In place of calculations or measurements, all entries below give a machine-learned model's estimate of what the named method would yield. Some random noise has been added.

System: Sn(100) bonded to Sc-terminated ScB$_2$(0001) with O impurities at 4.5e14 cm⁻² in between (remark: this method has passed no lab check, and failed one on pairs that react); functional: ML-r²SCAN+rVV10; relaxed separation work: about 1.40 J/m2.
ML-r2SCAN meta-GGA predicts the work of separation (relaxed, with the impurity staying on whichever surface gives the lower energy) for the Au(111)/SrMoO$_4$(001) stack with H at 1.07 monolayer coverage between the layers (remark: not checked against measurements) to be about 0.1 J/m2.
For Ti(0001) on Ti-terminated Ti$_5$Si$_3$(10-11) with 1.1e15 atoms/cm² of S between them (remark: this method has passed no lab check, and failed one on pairs that react), the relaxed separation energy per unit area expected from ML-r²SCAN+rVV10 is 2.0 J/m2.
If ML-r2SCAN meta-GGA is used for Re(0001) on baddeleyite-structured ZrO$_2$(-111) with 9.8 atoms of C per square nanometre where the two meet (remark: not checked against measurements), the resulting interfacial work of separation (both surfaces relaxed, impurity retained by the one that binds it more strongly) is about 1.0 J/m2.
With the ML-r²SCAN+rVV10 functional, the relaxed separation energy per unit area for Pd(001) on Sr-terminated SrHfO$_3$(101) with a sheet density of 1.2e15 Al atoms per cm² trapped beneath the film (remark: this method failed a lab check: a work of adhesion's change between two substrates) works out to about 1.8 J/m2.
The ML-r²SCAN+rVV10 number for the work of separation (relaxed, with the impurity staying on whichever surface gives the lower energy) of Pt(001) in contact with SrHfO$_3$(001) across an interface containing C at 0.83 monolayer coverage (remark: this method failed a lab check: a work of adhesion's change between two substrates) is about 1.90 J/m2.
Next is Ni(111) on Pt-terminated PtCoO$_2$(0001) with 2.1e14 atoms/cm² of N trapped beneath the film (remark: this method has passed no lab check, and failed one on pairs that react), where ML-r²SCAN+rVV10 puts the relaxed work of adhesion at 4.8 J/m2.
The relaxed work of adhesion that ML-r²SCAN+rVV10 assigns to Na(110) in contact with TaN-terminated ε-TaN-structured TaN(0001) across an interface containing 10.7 atoms/nm² of B (remark: this method has passed no lab check, and failed one on pairs that react) is 1.8 J/m2.
Result for the W(110)/Ta-terminated tungsten carbide-structured TaN(10-12) junction incorporating S at 0.42 monolayer coverage (remark: this method has passed no lab check, and failed one on pairs that react), ML-r²SCAN+rVV10 level, work of separation (relaxed separated slabs minus the joined interface, per unit area, with the impurity on its preferred side): 3.1 J/m2.
The ML-r2SCAN meta-GGA relaxed separation work (lower of the values for leaving the impurity on the film or on the substrate) for Os(0001) on ε-TaN-structured TaN(10-11) with N impurities at 9.9e14 cm⁻² where the two meet (remark: not checked against measurements) is 1.6 J/m2.
Q: What is the ML-r2SCAN meta-GGA film-substrate work of separation (including relaxation, with the impurity remaining on the surface where it is more stable) for Cr(110)/NaF(001) with a sheet density of 3.2e14 Cl atoms per cm² between film and substrate (remark: not checked against measurements)? A: 0.2 J/m2.
Checked the ML-r2SCAN meta-GGA work of adhesion (energy per area to part the interface into relaxed surfaces, leaving the impurity where the energy is lower) for the Al(001)/MgB$_2$(10-11) interface after the addition of an amount of O equivalent to 0.88 ML (remark: not checked against measurements) and got about 1.3 J/m2.
Within ML-r²SCAN+rVV10, the impurity-modified work of separation for the Sb(0001)/TaSi$_2$(10-11) junction incorporating Mn at a dose of 4.1e14 cm^-2 (remark: this method has passed no lab check, and failed one on pairs that react) comes to about 1.3 J/m2.
The table lists the ML-r²SCAN+rVV10 relaxed film-substrate work of separation for the Ir(111)/BaO-terminated BaSnO$_3$(001) junction incorporating 2.0e14 C atoms per square centimetre (remark: this method failed a lab check: a work of adhesion's change between two substrates) as 1.24 J/m2.
Note that the ML-r2SCAN meta-GGA relaxed film-substrate work of separation for the interface between TiAl(101) and NiSi$_2$(111) containing C at a coverage of 0.21 ML (remark: not checked against measurements) is 2.5 J/m2.
